Predictions of a model fitted to DFT for real and hypothetical materials:

amorphous S0.77Si0.17Sb0.06 by an ML model of a learned potential -> specific mass 2.1 g/cc
rhombohedral MgCN2 (#166), N vacancy defect (VN), defect formation energy minimized over growth conditions by ML-r2SCAN with HSE06 band edges (remark: further charges may be stable) -> defect formation enthalpy with the Fermi energy at midgap 1.6 eV
cubic lithium thallium hafnium selenide LiTl3HfSe4 (#215) by ML-r2SCAN meta-GGA -> predicted band-gap energy 2.4 eV
GaAs (100)/MoNi4 interface by ML-r2SCAN with HSE06 band edges (remark: this method failed a lab check) -> electron Schottky barrier 0.7 eV
rhombohedral Be2PH (10-14) surface (#166) by ML-r2SCAN meta-GGA -> valence band maximum below the vacuum level 5.2 eV
monoclinic cesium potassium indium antimonide CsKIn2Sb8 (#3) by ML-r2SCAN+rVV10 -> average electron effective mass 0.3 mₑ
trigonal As5Au (#165) by ML-r2SCAN meta-GGA -> G-modulus 30 GPa
Na3LiH4 (P42) by ML-r2SCAN meta-GGA -> predicted band-gap energy 4.4 eV